Values estimated by a neural network for possibly hypothetical materials (not first-principles results)

ML-r²SCAN gives Al$_2$CuTe$_2$O$_{10}$ (P-1, no. 2) a v$_l$ of 7.04 km s⁻¹.
ML-r²SCAN predicts that GaIrDy (Pnma, no. 62) has a v$_l$ of 3.84 km s⁻¹.
ML-r²SCAN gives ZnB9C (R-3m) a v$_l$ of 10.20 km s⁻¹.
ML-r²SCAN gives Ac$_2$AsSe (Fd-3m, no. 227) a v$_l$ of 3.84 km s⁻¹.
ML-r²SCAN predicts that Cr2Ag4F9 (P3121) has a v$_l$ of 3.79 km s⁻¹.
ML-r²SCAN gives Ta$_2$Y$_6$OS$_3$ (C2/m, no. 12) a v$_l$ of 5.11 km s⁻¹.
ML-r2SCAN+rVV10 gives C$_2$H$_{10}$N$_2$Nd$_2$O$_{16}$Se$_4$ (P-1, no. 2) a v$_l$ of 4.04 km s⁻¹.
ML-r²SCAN gives Sn$_3$Pt$_7$ (C2/m, no. 12) a v$_l$ of 3.97 km s⁻¹.
ML-r2SCAN+rVV10 predicts that Sn18H32N4S4 (P-1) has a v$_l$ of 2.41 km s⁻¹.
ML-r2SCAN+rVV10 predicts that InSc4Se8 (R-3m) has a v$_l$ of 3.80 km s⁻¹.
ML-r2SCAN+U gives Mn$_4$Pt$_3$CeO$_{12}$ (Im-3, no. 204) a v$_l$ of 5.82 km s⁻¹.
ML-r²SCAN gives In$_2$Sr$_2$BaSe$_6$O$_{20}$ (P2$_1$/c, no. 14) a v$_l$ of 4.15 km s⁻¹.
ML-r²SCAN gives RhCu$_2$Mn (P4/mmm, no. 123) a v$_l$ of 5.25 km s⁻¹.
ML-r2SCAN+rVV10 predicts that C$_{10}$Li$_{19}$NO$_6$ (P1, no. 1) has a v$_l$ of 7.97 km s⁻¹.
ML-r²SCAN predicts that InRh$_2$Nb$_2$Sb (I-42d, no. 122) has a v$_l$ of 5.39 km s⁻¹.
ML-r²SCAN gives Ni$_5$Co$_3$Ga$_6$Zn (P4/mmm, no. 123) a v$_l$ of 5.41 km s⁻¹.
ML-r²SCAN predicts that ZnPtY$_2$ (Fm-3m, no. 225) has a v$_l$ of 4.10 km s⁻¹.
ML-r²SCAN predicts that Bi$_4$La$_2$Se$_3$F$_{12}$ (Pc, no. 7) has a v$_l$ of 3.75 km s⁻¹.
ML-r²SCAN gives Pr$_9$Si$_4$ (I4/m, no. 87) a v$_l$ of 3.82 km s⁻¹.
ML-r²SCAN predicts that IrSrF$_6$ (C2, no. 5) has a v$_l$ of 3.22 km s⁻¹.
ML-r²SCAN predicts that Ru3Al2Si3 (P-1) has a v$_l$ of 7.45 km s⁻¹.
ML-r²SCAN gives Ag$_3$AuTi$_2$ (P1, no. 1) a v$_l$ of 4.18 km s⁻¹.
ML-r2SCAN+rVV10 gives Si$_9$H$_{10}$Br$_3$ClO (P-1, no. 2) a v$_l$ of 2.79 km s⁻¹.
ML-r2SCAN+rVV10 gives In$_2$Te$_2$O (Cc, no. 9) a v$_l$ of 2.82 km s⁻¹.
ML-r2SCAN+rVV10 predicts that Ga$_2$LaCa$_2$Si$_2$ (Cm, no. 8) has a v$_l$ of 5.28 km s⁻¹.
ML-r2SCAN+rVV10 predicts that Ga4P3 (R-3m) has a v$_l$ of 5.31 km s⁻¹.
ML-r2SCAN+rVV10 gives Mo$_6$InS$_8$ (P1, no. 1) a v$_l$ of 4.07 km s⁻¹.
ML-r²SCAN predicts that SnOs$_2$Th (Fm-3m, no. 225) has a v$_l$ of 4.00 km s⁻¹.
ML-r²SCAN gives Co$_2$Fe$_6$ScLiP$_6$ (P-6m2, no. 187) a v$_l$ of 6.83 km s⁻¹.
ML-r2SCAN+rVV10 predicts that AgTlK$_2$Cl$_6$ (P2$_1$/c, no. 14) has a v$_l$ of 3.34 km s⁻¹.
ML-r²SCAN predicts that Ta5ZnSn2 (Fm-3m) has a v$_l$ of 4.43 km s⁻¹.
ML-r²SCAN gives Co13Si2 (P-1) a v$_l$ of 6.13 km s⁻¹.